Output of a DFT surrogate for possibly hypothetical materials:

| compound | functional | remark | interfacial work of separation [J m-2] |
|---|---|---|---|
| Bi (0001) deposited on LaAlO3 (11−20) | ML-r²SCAN+rVV10 | this method failed a lab check | 0.4 |
| Ga(010) on HfC(001) (rock salt structure) | ML-r²SCAN+rVV10 | this method failed a lab check | 1.9 |
| Cu (111) deposited on MgF2 (101) | ML-r²SCAN+rVV10 | this method failed a lab check | 0.5 |
| Ti (0001) deposited on NbB (111) | ML-r²SCAN+rVV10 | this method failed a lab check | 4.9 |
| La (111) deposited on rock salt-structured TaN (001) | ML-r²SCAN+rVV10 | this method failed a lab check | 2.4 |
| Hf (0001) deposited on Ta3N5 (110) | ML-r²SCAN+rVV10 | this method failed a lab check | 3.3 |
| Pd(111) on Nb2C(0001) (anti-CdI2 structure) | ML-r²SCAN+rVV10 | this method failed a lab check | 5.4 |
| Na(110) on VB(101) (CrB structure) | ML-r²SCAN+rVV10 | this method failed a lab check | 1.3 |